Approximate values from a learned model for materials that may not exist (not first-principles results).

ML-DFT (r2SCAN) run on Mn12Zr17Ge3As2C2 (space group R3m) finished: formation energy per atom = -0.48 eV per atom
ML-r²SCAN on a learned potential's paths run on BiLaS3 (space group R3c), S migration by the vacancy mechanism, charge: -2, path: the easiest finished: migration energy barrier = 0.47 eV
ML-DFT (r2SCAN) run on Hf2Pd2Au (space group Cmcm) finished: ħω_p = 3.68 eV
ML-DFT (r2SCAN) run on Mo2Te3 (space group C2/m) finished: predicted VBM–CBM gap = 0.00 eV
ML-DFT (r2SCAN) run on Ta3YO9 (space group P21/m) (remark: without LO-TO splitting) finished: ω_max(Γ) = 919 1/cm
ML-hybrid DFT (HSE06) run on a-Te-La-Ta-O-N (cation ratio Te:La:Ta = 37:35:28, N/(N+O) = 0.4) (remark: a learned potential made the glass) finished: predicted energy gap including band tails = 3.09 eV
ML-DFT (r2SCAN) run on amorphous Mg42Al35Hf23 oxide (remark: a learned potential made the glass) finished: DC dielectric constant = 12.0
ML-DFT (r2SCAN) run on Au3Sn/amorphous HfO2 (remark: a learned potential made the glass; this method failed a lab check) finished: metal gate effective work function = 4.45 eV